Estimates for ideal, clean interfaces

Task: estimate the surrogate r²SCAN+rVV10 result for Cmc21 ZrGeTe4(010) on Pnma BaCu2Se2(100).
Answer: work of separation 0.7 J/m²

Task: estimate the surrogate r²SCAN+rVV10 result for cubic TiN(100) grown on cubic Y3Al5O12(100) (remark: this method failed a lab check: work of separation).
Answer: work of separation 1.14 J/m²